# Learned estimates of DFT results for possibly hypothetical materials (not first-principles results)

Crystal  Theory  Remark  Density [g/cm³]
Zr88B12 glass  ML-r²SCAN  a learned potential made the glass  6.38
amorphous Ge23Se66S11  ML-r2SCAN+rVV10  a learned potential made the glass  3.92
amorphous La57Se33Cu10 oxide  ML-r2SCAN+rVV10  a learned potential made the glass  5.60
amorphous Se69Ge24S7  ML-r2SCAN+rVV10  a learned potential made the glass  3.99
amorphous Hf0.7B0.27Al0.03O0.87N0.65  ML-r2SCAN+rVV10  a learned potential made the glass  8.27
amorphous Zr63Al21Hf16 oxide  ML-r2SCAN+rVV10  a learned potential made the glass  5.82
amorphous Fe65Si35 oxide  ML-r2SCAN+rVV10  a learned potential made the glass  3.79
amorphous Ca78Al22 oxide  ML-r2SCAN+rVV10  a learned potential made the glass  2.94
amorphous SiO2-La2O3-ZrO2 (26.6 mol% La2O3 and 10.1 mol% ZrO2, balance SiO2)  ML-r2SCAN+rVV10  a learned potential made the glass  4.52
amorphous Sb25As27Se48  ML-r2SCAN+rVV10  a learned potential made the glass  4.99
amorphous Sc2O3-Nb2O5-La2O3 (29 mol% Nb2O5 and 11 mol% La2O3, balance Sc2O3)  ML-r2SCAN+rVV10  a learned potential made the glass  4.58
amorphous Hf72Y21Nb7 oxide  ML-r2SCAN+rVV10  a learned potential made the glass  8.32